## Mn2Co2Sn3BiO12 (Cc, no. 9)
ML-r2SCAN+U results
enthalpy of formation: -1.75 eV/atom

## GaHf6C3 (P21/m), (111) surface
ML-DFT (r2SCAN) results
WF: 3.95 eV